ML-RPBE gives the (112) face of LaRh$_{2}$Ga$_{2}$ (space group P4/nmm, tetragonal) a RPBE adsorption energy of N of 0.04 eV.

ML-RPBE predicts that the (11-21) face of Sc$_{4}$NiC$_{2}$Bi (space group P-6m2, hexagonal) has a RPBE adsorption energy of O of -2.35 eV.

ML-r²SCAN+rVV10 predicts that P-4m2 CdZnTe2(112) [zincblende (110)] on Fd-3m HfMo2(111) (remark: this method failed a lab check) has a work per unit area to separate the interface into two free surfaces of 2.47 J/m².

ML-DFT (r2SCAN) predicts that the (11-20) face of ordered ZnSe$_{0.5}$S$_{0.5}$ (space group P3m1, trigonal) (from the bulk band edges) has an ionisation energy of 5.96 eV.

ML-r²SCAN with HSE06 band edges predicts that a Mn$_\text{Mg}$ center in tilasite (CaMg(AsO$_{4}$)F) (remark: further charges may be stable) has an acceptor ionization energy (0/-1) of 6.06 eV.

ML-DFT (r2SCAN) gives the (1-20) face of Mg$_{6}$Cd$_{6}$Au$_{12}$BiP$_{23}$ (space group P1, triclinic) a surface energy γ of 0.60 J/m².

ML-hybrid DFT (HSE06) predicts that LuScCl$_{6}$ (space group R-3, rhombohedral) has an estimated band gap of 5.21 eV.

ML-r²SCAN+rVV10 with HSE06 band edges gives 1L-Bi$_{2}$Se$_{3}$ on an osmium (10-10) electrode (remark: this method failed a lab check) an n-type barrier height of -0.41 eV.

ML-DFT (r2SCAN) gives In$_{5}$Si$_{3}$Pd$_{12}$ (space group Immm, orthorhombic) a room-temperature resistivity of 26.3 micro-ohm cm.

ML-r²SCAN with HSE06's shift gives Si–B–Li–O glass (24.2 at.% Si, 9.4 at.% B, 2.5 at.% Li and 63.8 at.% O) (remark: a learned potential made the glass; this method failed a lab check) an estimated E$_{Tauc}$ of 7.90 eV.

ML-DFT (r2SCAN) predicts that SrAgOF (space group P4/nmm, tetragonal) has an effective mass of electrons of 0.49 m_0.

ML-hybrid DFT (HSE06) gives Rb$_{2}$Bi$_{3}$F$_{9}$ (space group C2/m, monoclinic) an estimated band gap of 2.81 eV.